Estimates, from a fitted model

For each compound: ML-estimated fundamental gap [electronvolts]; ML-estimated heat of formation [eV/atom]; ML-estimated bulk modulus [GPa]; ML-estimated thermal conductivity [W/(m K)]
Cs3Sb1.8Bi0.2Cl9 is 2.87 -1.59 13.7 0.348
RbSrPO4 is 7.44 -3.01 60 1.60
TiFeSbO$_{6}$ is 2.21 -2.19 199 7.8
Ba2Mg3PCl7 is 3.91 -2.24 33.2 0.97
CdYKSe$_{3}$ is 2.55 -1.54 30.2 1.28
K2ZnSn3Se8 is 1.99 -0.74 19.6 0.72
As4Si is 0.82 -0.06 38.3 4.69
Pb$_{0.79}$Hg$_{0.21}$Te is 0.26 -0.31 40.8 0.79
Rb2RuO3 is 0.78 -1.48 45.2 1.72
CuGa$_{0.97}$In$_{0.03}$S$_{2}$ is 2.41 -0.74 90 5.2
Mn$_{1.79}$Co$_{1.21}$TeO$_{6}$ is 2.26 -1.63 145 3.26
GdNaI$_{4}$O$_{12}$ is 4.30 -1.04 40.6 1.03
Ni$_{2}$Ti$_{2}$P$_{2}$H$_{4}$O$_{11}$ is 2.90 -2.02 75 2.49
Mn0.99Zn0.01O is 3.82 -2.00 153 7.6
Li3TmSb2 is 0.51 -0.87 45.3 2.25
Ga$_{3}$K$_{3}$Si$_{7}$Se$_{20}$ is 2.79 -0.81 25.1 0.84
NaCuTe0.98Se0.02 is 1.58 -0.60 32.3 1.48
Bi$_{2}$ScBrO$_{4}$ is 2.44 -2.09 78 1.65
Eu$_{1.85}$Zr$_{0.15}$CN$_{2}$Cl$_{2}$ is 2.74 -1.72 41.5 2.02
Bi$_{2}$Te$_{2.99}$S$_{0.01}$ is 0.17 -0.16 33.6 1.49
Cu$_{2}$Co$_{3}$Nd$_{2}$Ge$_{2}$Se$_{11}$ is 1.13 -0.80 53 0.96
CaZn$_{0.03}$Cd$_{1.97}$P$_{2}$ is 1.57 -0.70 64 3.34
Sm$_{2}$Na$_{0.02}$Cu$_{0.98}$O$_{4}$ is 1.76 -2.97 142 4.30
Ba$_{3}$Sb$_{2}$Te$_{7}$ is 0.67 -1.06 27.6 0.62